{"formula": "melt-quenched amorphous Si0.54Al0.26Y0.2O1.77", "xc": "ML-r²SCAN", "remark": "a learned potential made the glass", "estimated E_gap (incl. tail states) [eV]": 4.7}
{"formula": "Mg2SeS", "sg": "I-42d", "xc": "ML-r²SCAN", "static relative permittivity": 6.5}
{"formula": "LaGa2 on AlGaN2(0001)", "xc": "ML-r²SCAN", "energy per unit interface area [J/m^2]": 1.2}
{"formula": "amorphous As49Mg32Ta19 oxide", "xc": "ML-HSE", "remark": "a learned potential made the glass", "estimated E_gap (incl. tail states) [eV]": 4.7}
{"formula": "CrFe2Ni", "sg": "I4/mmm, no. 139", "case": "(112) face", "xc": "ML-r²SCAN", "specific surface energy [J/m^2]": 2.3}
{"formula": "MgSiN2 (100) [Pna21] with an IrO2 (100) [P42/mnm] overlayer", "xc": "ML-r2SCAN+rVV10 with HSE06 band edges", "remark": "this method failed a lab check", "n-type Schottky barrier height [eV]": 3.8}
{"formula": "Fm-3m BaF2(110) on P4mm BaTiO3(100)", "xc": "ML-r2SCAN+rVV10 with HSE06 band edges", "valence band offset E_v(BaF2) − E_v(BaTiO3) [eV]": -2.6}
{"formula": "YAlO3 (100) [Pnma] with a Cu2SnTe3 (121) [Imm2] overlayer", "xc": "ML-r2SCAN+rVV10 with HSE06 band edges", "remark": "this method failed a lab check", "n-type Schottky barrier height [eV]": 3.4}